* (110)-oriented Pd2AuSi3 surface in Fmmm, #69: ML-r²SCAN surface energy per unit area 0.87 J/m²
* (210)-oriented LaF5 surface in I4/m, #87: ML-r2SCAN+rVV10 surface energy per unit area 0.33 J/m²
* (0001)-oriented Re2N surface in P63/mmc, #194: ML-GGA-PBEsol surface energy per unit area 1.44 J/m²
* (20-1)-oriented La2AlGe2 surface in C2/m, #12: ML-r²SCAN surface energy per unit area 0.77 J/m²
* (210)-oriented PbMg7Cd16S24 surface in Pm, #6: ML-r²SCAN surface energy per unit area 0.46 J/m²
* (10-10)-oriented Na5ReNiN4 surface in P6/mmm, #191: ML-r²SCAN surface energy per unit area 0.51 J/m²
* BaAuP in P213, (100) surface: ML-r²SCAN surface energy per unit area 0.62 J/m²
* (110)-oriented LuMo2Sn surface in Fm-3m, #225: ML-r²SCAN surface energy per unit area 1.17 J/m²
* (010)-oriented Pd5In2Al surface in Pbam, #55: ML-r²SCAN surface energy per unit area 1.38 J/m²
* (110)-oriented Ca3Ag4In4 surface in Immm, #71: ML-r²SCAN surface energy per unit area 0.76 J/m²
* (001)-oriented ordered Zr0.5Ti0.5S3 surface in Pm, #6: ML-r2SCAN+rVV10 surface energy per unit area 0.17 J/m²
* (11-20)-oriented BaSrAuN surface in R3m, #160: ML-r²SCAN surface energy per unit area 0.52 J/m²
* (100)-oriented Y14Fe28Ge23 surface in Imm2, #44: ML-r²SCAN surface energy per unit area 1.56 J/m²
* (105)-oriented MgZn2BeS4 surface in I-4, #82: ML-r²SCAN surface energy per unit area 0.65 J/m²
* (100)-oriented Hf8Sc2Al4Cu surface in Cmmm, #65: ML-r²SCAN surface energy per unit area 1.79 J/m²
* (101)-oriented LaPd4Au4 surface in I4/mmm, #139: ML-r²SCAN surface energy per unit area 1.19 J/m²